Surrogate-model predictions

Task: estimate the estimated DFT-HSE06 result for substitutional carbon on the magnesium site next to interstitial cobalt (C_Mg–Co_i) in B1 MgO (remark: shallow levels aren't counted).
Answer: double acceptor level (2−/−) below E_c 0.93 eV

Task: estimate the surrogate DFT-HSE06 result for N on F's site next to S on F's site in CaF2 [Fm-3m] (remark: shallow levels aren't counted).
Answer: triple donor level (2+/3+) above E_v 2.15 eV

Task: estimate the ML-estimated DFT-HSE06 result for substitutional sulfur on the oxygen site next to substitutional antimony on the silicon site (S_O–Sb_Si) in alpha-quartz SiO2 [P3_221] (remark: shallow levels aren't counted).
Answer: transition level (3+/4+) above E_v 0.03 eV

Task: estimate the ML-DFT-HSE06 result for substitutional silicon on the arsenic site next to substitutional tellurium on the arsenic site (Si_As–Te_As) in ZB GaAs.
Answer: binding energy (energy released on pairing) for (Si_As-Te_As)⁰ formed from Si_As⁻ + Te_As⁺ 0.28 eV

Q: What does ML-DFT-HSE06 give for substitutional niobium on the aluminum site next to substitutional zinc on the aluminum site (Nb_Al–Zn_Al) in θ-Al2O3?
A: The binding energy (energy released on pairing) for (Nb_Al-Zn_Al)⁺ formed from Nb_Al²⁺ + Zn_Al⁻ is 1.17 eV.

Task: estimate the ML-estimated DFT-HSE06 result for titanium on a lattice site next to interstitial nickel (Ti_Si–Ni_i) in diamond cubic Si [Fd-3m].
Answer: binding energy (energy released on pairing) for Fermi level at the conduction band minimum 0.15 eV

Q: What does surrogate DFT-HSE06 give for substitutional strontium on the aluminum site next to substitutional tungsten on the lanthanum site (Sr_Al–W_La) in rhombohedral LaAlO3?
A: The binding energy (energy released on pairing) for (Sr_Al-W_La)⁴⁺ formed from Sr_Al⁺ + W_La³⁺ is 0.19 eV.

Q: What does estimated DFT-HSE06 give for substitutional iron on the aluminum site next to substitutional silicon on the aluminum site (Fe_Al–Si_Al) in 2H-AlN?
A: The binding energy (energy released on pairing) for Fermi level in the middle of the gap is 0.1 eV.

Task: estimate the ML-DFT-HSE06 result for substitutional hafnium on the silicon site next to interstitial potassium (Hf_Si–K_i) in sinoite (Si2N2O).
Answer: binding energy (energy released on pairing) for Fermi level at the valence band maximum 0.39 eV

Q: What does ML-predicted DFT-HSE06 give for substitutional lithium on the silicon site next to interstitial nitrogen (Li_Si–N_i) in 4H-SiC (remark: shallow levels aren't counted)?
A: The donor level (0/+) above E_v is 0.54 eV.

Q: What does ML-estimated DFT-HSE06 give for C on O's site next to Ca on Sr's site in tetragonal SrTiO3 [I4/mcm]?
A: The binding energy (energy released on pairing) for (C_O-Ca_Sr)²⁻ formed from C_O²⁻ + Ca_Sr⁰ is -0.16 eV.

Task: estimate the ML-predicted DFT-HSE06 result for substitutional rhenium on the tungsten site next to substitutional yttrium on the tungsten site (Re_W–Y_W) in tungstenite (WS2) [P6_3/mmc].
Answer: binding energy (energy released on pairing) for (Re_W-Y_W)⁻ formed from Re_W⁺ + Y_W²⁻ 1.1 eV

Task: estimate the ML-DFT-HSE06 result for In on Ga's site next to interstitial Li in zinc-blende GaP [F-43m].
Answer: binding energy (energy released on pairing) for Fermi level at the valence band maximum 0.06 eV

Q: What does ML-predicted DFT-r2SCAN give for diffusion of the Cd_Hf-V_Hf complex in monoclinic HfO2 (charge state -6)?
A: The migration barrier is 2.32 eV.

Q: What does surrogate DFT-HSE06 give for Ga on Si's site next to interstitial Na in HfSiO4 [I41/amd]?
A: The binding energy (energy released on pairing) for Fermi level at the valence band maximum is 0.09 eV.

Q: What does ML-predicted DFT-HSE06 give for Sn on C's site next to interstitial Li in C [Fd-3m] (remark: shallow levels aren't counted)?
A: The acceptor level (−/0) above E_v is 4.04 eV.

Q: What does ML-predicted DFT-HSE06 give for substitutional aluminum on the indium site next to substitutional tantalum on the indium site (Al_In–Ta_In) in zinc-blende InP (remark: shallow levels aren't counted)?
A: The donor level (0/+) above E_v is 1.2 eV.

Task: estimate the ML-DFT-HSE06 result for substitutional calcium on the gallium site next to substitutional tin on the gallium site (Ca_Ga–Sn_Ga) in β-Ga2O3 [C2/m].
Answer: binding energy (energy released on pairing) for (Ca_Ga-Sn_Ga)⁰ formed from Ca_Ga⁻ + Sn_Ga⁺ 0.42 eV

Task: estimate the ML-estimated DFT-r2SCAN result for I_i diffusion in bixbyite In2O3 (charge state +1).
Answer: migration barrier 1.14 eV

Task: estimate the estimated DFT-HSE06 result for substitutional silicon on the zirconium site next to interstitial copper (Si_Zr–Cu_i) in m-ZrO2.
Answer: binding energy (energy released on pairing) for neutral defects 1.36 eV

Task: estimate the ML-estimated DFT-r2SCAN result for Y_i diffusion in wurtzite GaN (charge state +3).
Answer: migration barrier 1.54 eV

Task: estimate the ML-estimated DFT-HSE06 result for La on Sn's site next to a vacancy of Sn in rutile SnO2 [P42/mnm] (remark: shallow levels aren't counted).
Answer: acceptor level (−/0) above E_v 1.42 eV

Q: What does ML-estimated DFT-HSE06 give for Sn on Zn's site next to interstitial Mn in wurtzite ZnO [P63mc]?
A: The binding energy (energy released on pairing) for (Sn_Zn-Mn_i)²⁺ formed from Sn_Zn²⁺ + Mn_i⁰ is 0.16 eV.

Q: What does ML-DFT-HSE06 give for substitutional silver on the boron site next to substitutional carbon on the nitrogen site (Ag_B–C_N) in hexagonal BN (remark: shallow levels aren't counted)?
A: The transition level (0/2+) above E_v is 1.02 eV.